Properties predicted by machine learning for possibly hypothetical materials.

## rhombohedral TlNiF$_{6}$ (R$\bar{3}$)
ML-hybrid DFT (HSE06) results
estimated band gap: 2.88 eV